Machine-learning estimates, not calculations

formula, symmetry, system, functional, result
beta-Ga2O3, -, nearest-neighbor pair of a Be_i interstitial and an aluminum atom occupying a gallium site, ML-estimated HSE06, binding energy of the neutral pair 0.02 eV
monoclinic HfO2, P21/c, F substituting for O beside As on the Hf site, estimated HSE06, "binding energy, neutral complex from neutral partners 3.04 eV"